Formula	Space group	Theory	Result
VFeB2	Pmn21	ML-r2SCAN	maximum magnetic moment on an individual atom 2.1 Bohr magnetons
MgYO2F	R3m	ML-r2SCAN	vibrational free energy at 298 K 37 meV/atom